# Surrogate-model predictions (not simulated directly)

* Ga35CrN36 (Cm): ML-DFT-r2SCAN static dielectric constant 11.1
* Ga7TlN8 (Cm): ML-DFT-r2SCAN static dielectric constant 11.9